compound; functional; remark; electron injection barrier [eV]
film of WC(10-10) on CdTe(110); ML-r2SCAN+rVV10 with HSE06 band edges; this method failed a lab check; 0.10
film of TaB₂(10-11) on SeO₂(100); ML-r2SCAN+rVV10 with HSE06 band edges; this method failed a lab check; 1.95
film of LuS(100) on ZnSe(100); ML-r2SCAN+rVV10 with HSE06 band edges; this method failed a lab check; 0.18
film of AuZn(110) on PbClF(001); ML-r2SCAN+rVV10 with HSE06 band edges; this method failed a lab check; 0.87
film of TiSe₂(0001) on CaAl₄O₇(11-1); ML-r2SCAN+rVV10 with HSE06 band edges; this method failed a lab check; 4.19
film of TmTl(111) on GaAsO₄(01-12); ML-r2SCAN+rVV10 with HSE06 band edges; "this method failed a lab check; 4f levels left out"; 0.43
Fm-3m Cu(110) on I4/mmm SnF4(001); ML-r2SCAN+rVV10 with HSE06 band edges; this method failed a lab check; 0.05
film of Bi₂Ir₂O₇(100) on CuAlTe₂(001); ML-r2SCAN+rVV10 with HSE06 band edges; this method failed a lab check; 1.57
film of PtTe₂(0001) on InAs(110); ML-r2SCAN+rVV10 with HSE06 band edges; this method failed a lab check; -0.29
film of CuMnAs(001) on Cu₃VSe₄(100); ML-r2SCAN+rVV10 with HSE06 band edges; this method failed a lab check; 0.55
Cmcm TiSi2(010) on Cmcm CsCuO(110); ML-r2SCAN+rVV10 with HSE06 band edges; this method failed a lab check; 1.60
film of CrB(021) on LiH(100); ML-r2SCAN+rVV10 with HSE06 band edges; this method failed a lab check; 1.04